Predictions of a model fitted to DFT for real and hypothetical materials (not first-principles results)

When a neutral oxygen vacancy in Cu$_2$LaBa$_2$O$_7$ (I4/mmm) (O-rich limit) is calculated with ML-r2SCAN meta-GGA, the formation enthalpy is 0.1 eV.
We ran ML-r2SCAN meta-GGA on Y3GeO7 (Cmc21) and found that its B$_0$ is 144 GPa.
We ran ML-r2SCAN meta-GGA on Hf$_2$P$_6$PbO$_{18}$ (Amm2) and found that its static dielectric constant κ is 10.
When a (010) slab of HfBaSc$_2$O$_6$ (P2$_1$/c) is calculated with an ML model of the study of adsorption in HSE06+D4 (starting from r2SCAN's structures), the E$_{ads}$ of OH (HSE06+D4) is 0.8 eV.
We ran ML-r2SCAN+rVV10 on a NiSb(10-10)/DyNiSb(110) stack (remark: this method failed a lab check) and found that its work of interfacial separation is 1.7 J m⁻².
We ran ML-r2SCAN, quasi-harmonic to first order on GaNiHf (P-62m) and found that its mean linear thermal expansion coefficient at 300 K from r2SCAN is 10 ppm/°C.
We ran ML-r2SCAN meta-GGA on amorphous Zr30Sb70 (remark: a learned potential made the glass) and found that its static k value is 23.
When Zn$_3$MgAs$_3$ (C2/m) is calculated with ML-r2SCAN meta-GGA, the plasma energy is 2.1 eV.